# Neural-network predictions for known or invented materials (not first-principles results)

amorphous As31Bi12Sb20Ba37; ML-r²SCAN+rVV10 (remark: a learned potential made the glass); formation energy -0.73 eV/atom